ScNi2Ga/Si(001) contact, with segregated Mo by ML-DFT-r2SCAN => interfacial energy γ 0.19 J/m2
(11-20)-oriented Y3S4 surface (R3m) by ML-RPBE => ΔE_ads(OH) at the RPBE level -2.05 eV